A machine-learned model estimated all of the following values to approximate the stated functional; they are not calculations or measurements. Some random noise has been added.

As for the Ru interstitial added to a complex of one vacancy and three C on adjoining lattice sites in germanium, the interstitial binding energy (relative to the existing neutral cluster and a distant neutral interstitial, positive if bound) with surrogate HSE06 comes out at 3.57 eV.
For reference, the surrogate HSE06 pair dissociation energy (energy needed to split the neutral pair into isolated neutral defects) for the 1NN complex of a single Cr atom replacing Si with Ti occupying one Si site in silicon is 1.1 eV.
We report the surrogate HSE06 binding energy (neutral pair relative to its separate neutral parts, positive if bound) for a defect pair in SiGe (F-43m) with the W-on-Ge substitution next to the Pd_i defect as about 1.5 eV.
As for substitutional P on the Ge site paired with the Ta_i defect at nearest-neighbour distance in SiGe, the binding energy (energy released when two neutral defects form a neutral pair) with surrogate HSE06 comes out at 0.5 eV.
Estimated capture energy (drop in energy on adding one neutral interstitial to the neutral cluster) for interstitial S held at a single Bi3V defect in germanium (surrogate HSE06): 1.6 eV.
Estimated pairing energy (isolated neutral defects minus neutral pair, positive if bound) for SiGe, ordered as zinc blende (the real alloy is random) with a single Pt atom replacing Ge sitting right next to an extra Al atom between lattice sites (surrogate HSE06): 2.23 eV.
Within surrogate HSE06, the interstitial binding energy (relative to the existing neutral cluster and a distant neutral interstitial, positive if bound) for an extra Ni atom between lattice sites attached to the vacancy-centred B4V cluster in Si comes to 1.5 eV.
Surrogate HSE06 puts the defect-pair binding energy (all species neutral, positive for attraction) for the 1NN complex of Be occupying one Ge site with Cu on the Si sublattice in SiGe, ordered as zinc blende (the real alloy is random) at about 0.77 eV.
Property: pair stabilization energy (energy saved by combining two neutral defects into a neutral complex); system: the Pd_i defect and a substitutional Au atom in adjacent positions in the Si (Fd-3m) lattice; surrogate HSE06 value: about 1.39 eV.
